amorphous Ta46Hf40Y14 oxide
functional: ML-r²SCAN+rVV10
remark: a learned potential made the glass
density ρ: 8.2 g/cc

amorphous 57GeO$_2$·35MgO·8SiO$_2$
functional: ML-r²SCAN+rVV10
remark: a learned potential made the glass
density ρ: 3.9 g/cc

amorphous Sb$_{14}$Te$_{64}$S$_{22}$
functional: ML-r²SCAN+rVV10
remark: a learned potential made the glass
density ρ: 5.3 g/cc

amorphous Ta$_{0.56}$Ba$_{0.44}$O$_{0.79}$N$_{0.7}$
functional: ML-r²SCAN+rVV10
remark: a learned potential made the glass
density ρ: 7.1 g/cc

amorphous (B$_2$O$_3$)$_{0.74}$(In$_2$O$_3$)$_{0.26}$
functional: ML-r²SCAN+rVV10
remark: a learned potential made the glass
density ρ: 3.6 g/cc

amorphous (La$_2$O$_3$)$_{0.626}$(SiO$_2$)$_{0.26}$(HfO$_2$)$_{0.114}$
functional: ML-r²SCAN+rVV10
remark: a learned potential made the glass
density ρ: 6.0 g/cc

amorphous La45N36Zn19 oxide
functional: ML-r²SCAN+rVV10
remark: a learned potential made the glass
density ρ: 5.5 g/cc

amorphous 48.7Bi$_2$O$_3$·17.4Ga$_2$O$_3$·26.1PbO·7.8Nb$_2$O$_5$
functional: ML-r²SCAN+rVV10
remark: a learned potential made the glass
density ρ: 7.6 g/cc

amorphous Zn31Mg24Sn23In22 oxide
functional: ML-r²SCAN+rVV10
remark: a learned potential made the glass
density ρ: 5.8 g/cc

amorphous 67.7HfO$_2$·24.7TiO$_2$·7.5Y$_2$O$_3$
functional: ML-r²SCAN+rVV10
remark: a learned potential made the glass
density ρ: 7.8 g/cc

amorphous Sb63Ge19Ga18 oxide
functional: ML-r²SCAN+rVV10
remark: a learned potential made the glass
density ρ: 5.4 g/cc

amorphous Si$_{0.51}$Hf$_{0.49}$O$_{1.128}$N$_{0.581}$
functional: ML-r²SCAN+rVV10
remark: a learned potential made the glass
density ρ: 6.2 g/cc

amorphous As22S56Te22
functional: ML-r²SCAN+rVV10
remark: a learned potential made the glass
density ρ: 3.6 g/cc

amorphous Cu62Al27Si11 oxide
functional: ML-r²SCAN+rVV10
remark: a learned potential made the glass
density ρ: 4.4 g/cc

amorphous Si$_{31}$Se$_{38}$S$_{31}$
functional: ML-r²SCAN+rVV10
remark: a learned potential made the glass
density ρ: 2.7 g/cc

amorphous Al31Se41S28
functional: ML-r²SCAN+rVV10
remark: a learned potential made the glass
density ρ: 3.4 g/cc

amorphous Zr72La11Hf9Si8 oxide
functional: ML-r²SCAN+rVV10
remark: a learned potential made the glass
density ρ: 5.7 g/cc

amorphous Ge29Pb15Te38Se18
functional: ML-r²SCAN+rVV10
remark: a learned potential made the glass
density ρ: 5.7 g/cc

amorphous Mg$_{46}$Ag$_{18}$Te$_{22}$Se$_{14}$
functional: ML-r²SCAN+rVV10
remark: a learned potential made the glass
density ρ: 4.7 g/cc

amorphous (ZrO$_2$)$_{0.947}$(P$_2$O$_5$)$_{0.053}$
functional: ML-r²SCAN+rVV10
remark: a learned potential made the glass
density ρ: 5.2 g/cc

amorphous Ge$_{25}$Si$_{66}$Se$_9$
functional: ML-r²SCAN+rVV10
remark: a learned potential made the glass
density ρ: 3.8 g/cc

amorphous Fe69B27Ta4
functional: ML-r2SCAN
remark: a learned potential made the glass
density ρ: 7.9 g/cc

amorphous 44.4In$_2$O$_3$·40.7Al$_2$O$_3$·14.8SiO$_2$
functional: ML-r²SCAN+rVV10
remark: a learned potential made the glass
density ρ: 5.0 g/cc

amorphous As47Sn15Te38
functional: ML-r²SCAN+rVV10
remark: a learned potential made the glass
density ρ: 5.5 g/cc

amorphous Ni89Zr7Sr4 oxide
functional: ML-r²SCAN+rVV10
remark: a learned potential made the glass
density ρ: 5.7 g/cc

amorphous 62SiO$_2$·32ZnO·6GeO$_2$
functional: ML-r²SCAN+rVV10
remark: a learned potential made the glass
density ρ: 3.1 g/cc

amorphous 56.8Ta$_2$O$_5$·23.4Nb$_2$O$_5$·19.8WO$_3$
functional: ML-r²SCAN+rVV10
remark: a learned potential made the glass
density ρ: 6.3 g/cc

amorphous Sn48Mn43Si9 oxide
functional: ML-r²SCAN+rVV10
remark: a learned potential made the glass
density ρ: 5.1 g/cc

amorphous 83TeO$_2$·13.6Nb$_2$O$_5$·3.4HfO$_2$
functional: ML-r²SCAN+rVV10
remark: a learned potential made the glass
density ρ: 5.4 g/cc

amorphous 73.5SrO·22.4ZnO·2B$_2$O$_3$·2BaO
functional: ML-r²SCAN+rVV10
remark: a learned potential made the glass
density ρ: 4.6 g/cc

amorphous As33Ge46Se21
functional: ML-r²SCAN+rVV10
remark: a learned potential made the glass
density ρ: 4.9 g/cc

amorphous Ca$_{54}$Ge$_{17}$B$_{29}$
functional: ML-r2SCAN
remark: a learned potential made the glass
density ρ: 2.4 g/cc